# Properties predicted by machine learning for materials that may not exist

With ML-DFT (r2SCAN), we obtain for tetragonal Pt4AgPb [No. 109] a plasma frequency of 3.96 eV. With ML-DFT (r2SCAN), we obtain for tetragonal NbVFe2 [No. 123] a plasma frequency of 5.06 eV. Calculations on La3AuSi3 [C2/m] with ML-DFT (r2SCAN) yield a plasma frequency of 1.71 eV. Calculations on LaCaAgSn2 [P4/nmm] with ML-DFT (r2SCAN) yield a plasma frequency of 2.88 eV. Calculations on tetragonal LaZn2Ga2 [No. 139] with ML-DFT (r2SCAN) yield a plasma frequency of 5.15 eV. With ML-DFT (r2SCAN), we obtain for rhombohedral La4Zn3Rh [No. 166] a plasma frequency of 3.68 eV. With ML-DFT (r2SCAN), we obtain for Al2Ga3Pd3Rh [P-6m2] a plasma frequency of 5.30 eV. With ML-DFT (r2SCAN), we obtain for Ca2CuGeSi2 [Fmmm] a plasma frequency of 1.92 eV.